Estimated by a model fitted to DFT

P63/mmc TiSe(10-10) on P63/mmc InGaO3(0001) / ML-r2SCAN+rVV10 (remark: this method failed a lab check: work of separation) / work of separation W_sep: 1.32 J/m^2
Ti₂AlC(0001) (P6₃/mmc) on ScB₂(0001) (P6/mmm) / ML-r2SCAN+rVV10 / work of separation W_sep: 8.54 J/m^2
P4/mmm PdHg(110) on P21/c MoO2(010) / ML-r2SCAN+rVV10 / work of separation W_sep: 0.84 J/m^2
CuAl₂(101) (I4/mcm) on YGe₃(010) (Cmcm) / ML-r2SCAN+rVV10 / work of separation W_sep: 2.12 J/m^2
Ru₂B₃(101̄2) (P6₃/mmc) on MoSe₂(0001) (P6₃/mmc) / ML-r2SCAN+rVV10 (remark: this method failed a lab check: work of separation) / work of separation W_sep: 0.93 J/m^2
Ge(110) (Fd3̄m) on Ba₃P₄(010) (Fdd2) / ML-r2SCAN+rVV10 / work of separation W_sep: 1.14 J/m^2
ScPt(111) (Pm3̄m) on GaPO₄(0001) (P3₁21) / ML-r2SCAN+rVV10 (remark: this method failed a lab check: work of separation) / work of separation W_sep: 3.12 J/m^2
P63/mmc Cd(10-11) on P-3m1 Sb2Te(0001) / ML-r2SCAN+rVV10 / work of separation W_sep: 0.62 J/m^2
F-43m ZnSe(110) on Ia-3 Pr2O3(110) / ML-r2SCAN+rVV10 / work of separation W_sep: 1.2 J/m^2
P42/mnm Ti2N(111) on R-3m KLuS2(10-14) / ML-r2SCAN+rVV10 (remark: this method failed a lab check: work of separation) / work of separation W_sep: 1.16 J/m^2
Ni₃Sn₄(201̄) (C2/m) on Th(110) (Fm3̄m) / ML-r2SCAN+rVV10 / work of separation W_sep: 2.89 J/m^2
Ni₃S₂(101̄1) (R32) on Ag₂SiS₃(001) (P2₁/c) / ML-r2SCAN+rVV10 (remark: this method failed a lab check: work of separation) / work of separation W_sep: 0.59 J/m^2
R-3m PtCoO2(0001) on Pm-3m NiAl(110) / ML-r2SCAN+rVV10 / work of separation W_sep: 5.59 J/m^2
TmAu(110) (Pm3̄m) on PdTe(101̄0) (P6₃/mmc) / ML-r2SCAN+rVV10 / work of separation W_sep: 2.04 J/m^2
Ba(110) on VB(101) (CrB structure) / ML-r2SCAN+rVV10 (remark: this method has passed no lab check, and failed one on pairs that react) / work of separation W_sep: 2.1 J/m^2
Li₃Sb(100) (Fm3̄m) on CdS(101̄0) (P6₃mc) / ML-r2SCAN+rVV10 / work of separation W_sep: 0.98 J/m^2
Ni₃Se₂(101̄1) (R32) on Rb₂HgO₂(001) (I4/mmm) / ML-r2SCAN+rVV10 (remark: this method failed a lab check: work of separation) / work of separation W_sep: 0.32 J/m^2
AuSn(101̄0) (P6₃/mmc) on Nb₂Se(001) (C2/m) / ML-r2SCAN+rVV10 / work of separation W_sep: 1.01 J/m^2
YPt₃(111) (Pm3̄m) on Sr₂Nb₅O₉(001) (P4/mmm) / ML-r2SCAN+rVV10 / work of separation W_sep: 1.82 J/m^2
ZrPtGe(101) (Pnma) on ZrAl₃(001) (I4/mmm) / ML-r2SCAN+rVV10 / work of separation W_sep: 3.27 J/m^2
AuSn(101̄0) (P6₃/mmc) on Ti₂O(101̄0) (P3̄m1) / ML-r2SCAN+rVV10 / work of separation W_sep: 3.21 J/m^2
Re(0001) (P6₃/mmc) on Dy(0001) (P6₃/mmc) / ML-r2SCAN+rVV10 / work of separation W_sep: 3.94 J/m^2
Co₂B(110) (I4/mcm) on NbO(100) (Pm3̄m) / ML-r2SCAN+rVV10 / work of separation W_sep: 4.56 J/m^2
Ca₃SnO(110) (Pm3̄m) on AlGaN₂(010) (Pmc2₁) [wurtzite (10-10)] / ML-r2SCAN+rVV10 / work of separation W_sep: 1.52 J/m^2